RaSr2Cu6O12 [No. 36] by ML-r2SCAN => static dielectric constant 10.0
MnZn3CdTe5 [No. 26] by ML-r2SCAN and r2SCAN+rVV10 => static dielectric constant 9.9
NaAg7Cd16Ga8S32 [P-1] by ML-r2SCAN and HSE06 => static dielectric constant 9.1
Nb2Ag9I3O17 [No. 4] by ML-r2SCAN => static dielectric constant 15.6